Wherever a method is named below, the value is a machine-learned estimate of what it would give, not a calculation or measurement. Some random noise has been added.

The estimated HSE06 functional places the binding energy for a substitutional Cr atom with W at an interstitial site as its nearest neighbour in Ge (remark: all defects neutral) at 2.58 eV.
The estimated r2SCAN+rVV10 functional places the work of separation after relaxation for Sr(111)/Al-ended Ti2AlC(0001) (211 MAX structure) with H impurities at 6.7e14 cm⁻² between film and substrate (remark: this method has passed no lab check, and failed one on pairs that react) at about 1.4 J/m2.
Estimated r2SCAN+rVV10 puts the work of adhesion (energy per area to part the interface into relaxed surfaces, leaving the impurity where the energy is lower) for the Pt(111)/rutile-type TiO2(110) boundary decorated with P at 1/2 monolayer coverage (remark: this method failed a lab check: a work of adhesion's change between two substrates) at 1.1 J/m2.
For Cu(001)/valentinite-type Sb2O3(100) with 12.8 S atoms per square nanometre between film and substrate (remark: this method failed a lab check: a work of adhesion's change between two substrates), estimated r2SCAN+rVV10 gives the relaxed work of separation (impurity left on the energetically preferred surface) as 0.4 J/m².
